Machine-learning estimates for known or invented materials:

ML-r²SCAN+rVV10 run on a-TaYOx (Ta:Y = 67:33) (remark: a learned potential made the glass) finished: formation energy = -3.31 eV/atom
ML-r²SCAN+rVV10 run on a-Si-Ti-O-N (cation ratio Si:Ti = 53:47, N/(N+O) = 0.24) (remark: a learned potential made the glass) finished: formation energy = -2.60 eV/atom
ML-r²SCAN+rVV10 run on amorphous tantalum lead oxide (Pb/(Ta+Pb) = 0.22) (remark: a learned potential made the glass) finished: formation energy = -2.80 eV/atom
ML-r2SCAN run on Fe–As–B amorphous alloy (71 at.% Fe, 17 at.% As and 12 at.% B) (remark: a learned potential made the glass) finished: formation energy = 0.00 eV/atom
ML-r²SCAN+rVV10 run on a-HfAlNbOx (Hf:Al:Nb = 74:19:7) (remark: a learned potential made the glass) finished: formation energy = -3.58 eV/atom
ML-r²SCAN+rVV10 run on a-Al–P–Te–Se (15 at.% Al, 21 at.% P, 19 at.% Te and 45 at.% Se) (remark: a learned potential made the glass) finished: formation energy = -0.26 eV/atom
ML-r²SCAN+rVV10 run on amorphous Sn77Ge12Zn11 oxide (remark: a learned potential made the glass) finished: formation energy = -1.71 eV/atom
ML-r²SCAN+rVV10 run on a-Ga–As–Te–Se (21 at.% Ga, 4 at.% As, 43 at.% Te and 32 at.% Se) (remark: a learned potential made the glass) finished: formation energy = -0.22 eV/atom
ML-r²SCAN+rVV10 run on a-Bi–Sb–Se (44 at.% Bi, 14 at.% Sb and 42 at.% Se) (remark: a learned potential made the glass) finished: formation energy = -0.20 eV/atom
ML-r²SCAN+rVV10 run on a-NbTeWOx (Nb:Te:W = 53:26:21) (remark: a learned potential made the glass) finished: formation energy = -2.30 eV/atom
ML-r²SCAN+rVV10 run on amorphous Mo87Al13 oxide (remark: a learned potential made the glass) finished: formation energy = -2.33 eV/atom
ML-r²SCAN+rVV10 run on a-Hf-Sc-Zr-O-N (cation ratio Hf:Sc:Zr = 64:28:8, N/(N+O) = 0.18) (remark: a learned potential made the glass) finished: formation energy = -3.36 eV/atom